Estimates for ideal, clean interfaces

ML-predicted r2SCAN+rVV10 run on cubic K₂Te(111) on top of tetragonal SrHCl(001) finished: work of separation = 0.15 J/m²
ML-predicted r2SCAN+rVV10 run on cubic K(100) on top of tetragonal Cr₅B₃(001) finished: work of separation = 1.15 J/m²
ML-predicted r2SCAN+rVV10 run on trigonal Ti₃O(0001) on top of monoclinic ZrS₃(001) (remark: this method failed a lab check: work of separation) finished: work of separation = 4.36 J/m²
ML-predicted r2SCAN+rVV10 run on Ti(0001)/HfSi₂(111) (remark: this method has passed no lab check, and failed one on pairs that react) finished: work of separation = 4.35 J/m²
ML-predicted r2SCAN+rVV10 run on Imm2 Cu2GeTe3(101) on P-3m1 Ge2As2Te5(0001) (remark: this method failed a lab check: work of separation) finished: work of separation = 0.53 J/m²
ML-predicted r2SCAN+rVV10 run on Pna21 ZnSiN2(100) on Fm-3m MgS(100) finished: work of separation = 1.05 J/m²
ML-predicted r2SCAN+rVV10 run on hexagonal Nb₃Te₄(101̄0) on top of cubic Au(110) finished: work of separation = 1.49 J/m²
ML-predicted r2SCAN+rVV10 run on Fd-3m HfMo2(111) on I-4 BAsO4(100) (remark: this method failed a lab check: work of separation) finished: work of separation = 3.68 J/m²
ML-predicted r2SCAN+rVV10 run on P63/mmc Ti(10-10) on Cmce CoGe2(110) finished: work of separation = 4.55 J/m²
ML-predicted r2SCAN+rVV10 run on Pm-3m SrMg(110) on Fm-3m Na2Se(110) (remark: this method failed a lab check: work of separation) finished: work of separation = 0.59 J/m²
ML-predicted r2SCAN+rVV10 run on P42/mnm GeO2(110) on Pmc21 InGaN2(010) [wurtzite (10-10)] finished: work of separation = 0.92 J/m²
ML-predicted r2SCAN+rVV10 run on cubic Pt(110) on top of cubic NbIr₃(100) finished: work of separation = 5.34 J/m²
ML-predicted r2SCAN+rVV10 run on Pm-3m VTc(111) on P4/nmm ZrS(001) finished: work of separation = 2.78 J/m²
ML-predicted r2SCAN+rVV10 run on Im-3m Ta(100) on Pnma SrHfO3(010) (remark: this method failed a lab check: work of separation) finished: work of separation = 1.84 J/m²
ML-predicted r2SCAN+rVV10 run on K(110) on BaO(001) (rock salt structure) (remark: this method failed a lab check: a work of adhesion's change between two substrates) finished: work of separation = 0.24 J/m²
ML-predicted r2SCAN+rVV10 run on hexagonal CaP(101̄0) on top of cubic MnS(100) finished: work of separation = 1.09 J/m²
ML-predicted r2SCAN+rVV10 run on Pm-3m SrTl(111) on C2/c Ta2O5(100) (remark: this method failed a lab check: work of separation) finished: work of separation = 1.33 J/m²
ML-predicted r2SCAN+rVV10 run on cubic ZrO₂(110) on top of tetragonal ScPO₄(110) finished: work of separation = 1.61 J/m²
ML-predicted r2SCAN+rVV10 run on La(001)/YB₂(101̄1) (remark: this method has passed no lab check, and failed one on pairs that react) finished: work of separation = 2.1 J/m²
ML-predicted r2SCAN+rVV10 run on monoclinic Te₂O₅(001) on top of tetragonal CuGaTe₂(110) finished: work of separation = 0.48 J/m²
ML-predicted r2SCAN+rVV10 run on Cu(001)/BaO(110) (remark: this method failed a lab check: a work of adhesion's change between two substrates) finished: work of separation = 1.1 J/m²
ML-predicted r2SCAN+rVV10 run on Fm-3m GdSb(100) on P41212 Ti5Si4(001) finished: work of separation = 1.97 J/m²
ML-predicted r2SCAN+rVV10 run on hexagonal Dy(101̄0) on top of hexagonal TaB₂(101̄2) finished: work of separation = 3.87 J/m²
ML-predicted r2SCAN+rVV10 run on hexagonal MoP(0001) on top of orthorhombic YSi(111) finished: work of separation = 3.72 J/m²
ML-predicted r2SCAN+rVV10 run on cubic Cu(100) on top of tetragonal PbClF(001) (remark: this method failed a lab check: work of separation) finished: work of separation = 0.57 J/m²
ML-predicted r2SCAN+rVV10 run on tetragonal MoSi₂(110) on top of rhombohedral KYS₂(0001) (remark: this method failed a lab check: work of separation) finished: work of separation = 0.33 J/m²
ML-predicted r2SCAN+rVV10 run on tetragonal Zr₉S₂(001) on top of cubic Ca₃PN(100) (remark: this method failed a lab check: work of separation) finished: work of separation = 2.16 J/m²
ML-predicted r2SCAN+rVV10 run on Cmcm YSi(010) on Im-3m Fe(100) finished: work of separation = 2.46 J/m²
ML-predicted r2SCAN+rVV10 run on hexagonal Ru(0001) on top of orthorhombic CaSO₄(100) (remark: this method failed a lab check: work of separation) finished: work of separation = 0.59 J/m²
ML-predicted r2SCAN+rVV10 run on Pm-3m K3AuO(100) on I4/mmm Na2HgO2(001) finished: work of separation = 0.26 J/m²
ML-predicted r2SCAN+rVV10 run on Pm-3m YbIn(111) on Fm-3m Au(111) finished: work of separation = 2.54 J/m²
ML-predicted r2SCAN+rVV10 run on tetragonal CuAl₂(101) on top of orthorhombic KO(111) (remark: this method failed a lab check: work of separation) finished: work of separation = 0.48 J/m²